Estimates from a network trained on simulations for materials that may not exist (not first-principles results)

Compound  Functional  Contact potential [eV]
orthorhombic PtGe2(010) on hexagonal La(0001)  ML-r2SCAN+rVV10  1.39
cubic ScPt3(111) on hexagonal Hf3Al3C5(0001)  ML-r2SCAN+rVV10  1.80